Properties predicted by machine learning for known or invented materials

Calculations on glassy Ge–As–Te (26 at.% Ge, 7 at.% As and 67 at.% Te) with ML-HSE (remark: a learned potential made the glass) yield a predicted band gap (tail states excluded) of 1.26 eV. With ML-HSE, we obtain for glassy SiAlLaOx (Si:Al:La = 67:18:15) (remark: a learned potential made the glass) a predicted band gap including tail states of 5.73 eV. Calculations on amorphous Si58Sr34Ti8 oxide with ML-r²SCAN (remark: a learned potential made the glass) yield a predicted band gap including tail states of 3.44 eV. With ML-HSE, we obtain for glassy Ge–Sb–Se (43 at.% Ge, 24 at.% Sb and 33 at.% Se) (remark: a learned potential made the glass) a predicted band gap (tail states excluded) of 1.41 eV. With ML-r²SCAN, we obtain for amorphous Si41Al30Y26Sr3 oxide (remark: a learned potential made the glass) a predicted band gap including tail states of 4.57 eV. With ML-HSE, we obtain for amorphous Si64Al30Sr6 oxide (remark: a learned potential made the glass) a predicted band gap including tail states of 5.74 eV. With ML-HSE, we obtain for glassy Si-Sr-O-N (cation ratio Si:Sr = 91:9, N/(N+O) = 0.19) (remark: a learned potential made the glass) a predicted band gap including tail states of 4.63 eV. With ML-HSE, we obtain for amorphous As61Ga7Se32 (remark: a learned potential made the glass) a predicted band gap (tail states excluded) of 1.81 eV. Calculations on glassy Ga–Ge–Se (8 at.% Ga, 2 at.% Ge and 90 at.% Se) with ML-HSE (remark: a learned potential made the glass) yield a predicted band gap (tail states excluded) of 2.01 eV. With ML-r²SCAN, we obtain for glassy Ge-Al-O-N (cation ratio Ge:Al = 70:30, N/(N+O) = 0.4) (remark: a learned potential made the glass) a predicted band gap including tail states of 2.75 eV. Calculations on glassy Si–As–Sb–Se (7 at.% Si, 14 at.% As, 24 at.% Sb and 55 at.% Se) with ML-r²SCAN+D3 (remark: a learned potential made the glass) yield a predicted band gap (tail states excluded) of 1.63 eV. Calculations on amorphous Si50Al45Sc5 oxynitride with 40% N with ML-HSE (remark: a learned potential made the glass) yield a predicted band gap including tail states of 4.16 eV. Calculations on glassy Ga–Ge–Te (16 at.% Ga, 27 at.% Ge and 57 at.% Te) with ML-r²SCAN+D3 (remark: a learned potential made the glass) yield a predicted band gap (tail states excluded) of 1.06 eV. With ML-r²SCAN, we obtain for glassy Si-Sc-Y-O-N (cation ratio Si:Sc:Y = 42:36:22, N/(N+O) = 0.21) (remark: a learned potential made the glass) a predicted band gap including tail states of 3.43 eV. Calculations on glassy GaAlTiOx (Ga:Al:Ti = 50:44:6) with ML-HSE (remark: a learned potential made the glass) yield a predicted band gap including tail states of 4.53 eV. With ML-HSE, we obtain for glassy Si-Mg-O-N (cation ratio Si:Mg = 64:36, N/(N+O) = 0.22) (remark: a learned potential made the glass) a predicted band gap including tail states of 4.46 eV. With ML-r²SCAN+D3, we obtain for amorphous Ge27Si11S62 (remark: a learned potential made the glass) a predicted band gap (tail states excluded) of 2.34 eV. With ML-r²SCAN+D3, we obtain for glassy Ga–Sb–Se–S (5 at.% Ga, 11 at.% Sb, 49 at.% Se and 35 at.% S) (remark: a learned potential made the glass) a predicted band gap (tail states excluded) of 1.32 eV. Calculations on glassy ScSiTaTiOx (Sc:Si:Ta:Ti = 31:29:27:13) with ML-HSE (remark: a learned potential made the glass) yield a predicted band gap including tail states of 4.67 eV. Calculations on amorphous W50Sb33Y17 oxynitride with 16% N with ML-r²SCAN (remark: a learned potential made the glass) yield a predicted band gap including tail states of 2.56 eV. With ML-HSE, we obtain for glassy As–S (44 at.% As and 56 at.% S) (remark: a learned potential made the glass) a predicted band gap (tail states excluded) of 2.61 eV. Calculations on glassy silicon lanthanum oxide (La/(Si+La) = 0.04) with ML-HSE (remark: a learned potential made the glass) yield a predicted band gap including tail states of 6.26 eV. Calculations on glassy AlGeTiOx (Al:Ge:Ti = 47:44:9) with ML-HSE (remark: a learned potential made the glass) yield a predicted band gap including tail states of 4.68 eV. With ML-r²SCAN, we obtain for glassy LaSrAlOx (La:Sr:Al = 45:33:22) (remark: a learned potential made the glass) a predicted band gap including tail states of 3.65 eV. With ML-HSE, we obtain for glassy As–S (54 at.% As and 46 at.% S) (remark: a learned potential made the glass) a predicted band gap (tail states excluded) of 2.35 eV. Calculations on glassy Ga–Ge–Se (23 at.% Ga, 20 at.% Ge and 57 at.% Se) with ML-r²SCAN+D3 (remark: a learned potential made the glass) yield a predicted band gap (tail states excluded) of 1.85 eV. With ML-r²SCAN, we obtain for glassy SiLaYOx (Si:La:Y = 45:34:21) (remark: a learned potential made the glass) a predicted band gap including tail states of 4.54 eV. With ML-HSE, we obtain for amorphous Ga64La15Ti14Sc7 oxide (remark: a learned potential made the glass) a predicted band gap including tail states of 4.58 eV. Calculations on glassy Ge–Te–Se (34 at.% Ge, 58 at.% Te and 8 at.% Se) with ML-r²SCAN+D3 (remark: a learned potential made the glass) yield a predicted band gap (tail states excluded) of 0.95 eV. With ML-HSE, we obtain for amorphous Si76Sc24 oxynitride with 39% N (remark: a learned potential made the glass) a predicted band gap including tail states of 4.19 eV. Calculations on glassy Al–As–Sb–Te–Se (14 at.% Al, 32 at.% As, 14 at.% Sb, 14 at.% Te and 26 at.% Se) with ML-HSE (remark: a learned potential made the glass) yield a predicted band gap (tail states excluded) of 1.78 eV. With ML-r²SCAN, we obtain for amorphous As73Mg27 oxynitride with 24% N (remark: a learned potential made the glass) a predicted band gap including tail states of 2.68 eV.